Surrogate-model predictions

Formula & Theory & Remark & Separation work [J m⁻²] \\
\hline
film of P4/nmm LaCuOS(001) on P-4m2 InGaAs2(001) [zincblende (100)] & ML-r2SCAN+rVV10 & - & 1.5 \\
film of Pm-3m PrHg(111) on Pm-3m TiIr3(111) & ML-r2SCAN+rVV10 & - & 3.3 \\
film of R-3m Bi2GeTe4(0001) on P63mc CdSe(11-20) & ML-r2SCAN+rVV10 & - & 0.2 \\
film of P63/mmc Zr(0001) on Fm-3m SrPo(100) & ML-r2SCAN+rVV10 & this method failed a lab check: work of separation & 1.3 \\